A fitted model's guesses for real and hypothetical materials (not first-principles results).

Task: estimate the ML-hybrid DFT (HSE06) result for Co3Te3Se4O8 in C2/m.
Answer: predicted band gap 1.85 eV